Surrogate-model predictions:

When Ti₂Nb₅ (C2/c, monoclinic) is calculated with ML-r2SCAN, the ρλ along the worst axis is 11 ×10⁻¹⁶ Ω m².
When Ca2Ag4Hg4Sb (Cm) is calculated with ML-r²SCAN+rVV10, the ρλ along the worst axis is 37 ×10⁻¹⁶ Ω m².
We ran ML-r2SCAN on Hf₃Mg₉ScCuAg₃Sn (P6̄, hexagonal) and found that its ρλ along the worst axis is 42 ×10⁻¹⁶ Ω m².
When V₄ZnP (Cmmm, orthorhombic) is calculated with ML-r2SCAN, the ρλ along the worst axis is 24 ×10⁻¹⁶ Ω m².
We ran ML-r2SCAN on Y₄Ga₂BN (P3̄m1, trigonal) and found that its ρλ along the worst axis is 82 ×10⁻¹⁶ Ω m².
We ran ML-r2SCAN on SrMo₂PN (Cmcm, orthorhombic) and found that its ρλ along the worst axis is 47 ×10⁻¹⁶ Ω m².
We ran ML-r2SCAN on MnFe₅ (Cm, monoclinic) and found that its ρλ along the worst axis is 12 ×10⁻¹⁶ Ω m².
We ran ML-r2SCAN on LaWFe₁₁ (Imm2, orthorhombic) and found that its ρλ along the worst axis is 26 ×10⁻¹⁶ Ω m².
When Cu₃Ni₂Zn₉ (Immm, orthorhombic) is calculated with ML-r2SCAN, the ρλ along the worst axis is 13 ×10⁻¹⁶ Ω m².
When Ni₁₈AlO₃₈ (P3̄, trigonal) is calculated with ML-r2SCAN, the ρλ along the worst axis is 214 ×10⁻¹⁶ Ω m².
When LaRuPCl (P4/nmm, tetragonal) is calculated with ML-r2SCAN, the ρλ along the worst axis is 176 ×10⁻¹⁶ Ω m².
We ran ML-r2SCAN on Sc2Ge6SbO3 (Pnma) and found that its ρλ along the worst axis is 457 ×10⁻¹⁶ Ω m².
When Ca2In5Pt (I4/mmm) is calculated with ML-r2SCAN, the ρλ along the worst axis is 15 ×10⁻¹⁶ Ω m².
When Ca3TlAu36 (I4/mmm) is calculated with ML-r2SCAN, the ρλ along the worst axis is 20 ×10⁻¹⁶ Ω m².
When ZrW₅Al₄ (Cmmm, orthorhombic) is calculated with ML-r2SCAN, the ρλ along the worst axis is 28 ×10⁻¹⁶ Ω m².
We ran ML-r2SCAN on Au₂Te₃Sn (Cmcm, orthorhombic) and found that its ρλ along the worst axis is 56 ×10⁻¹⁶ Ω m².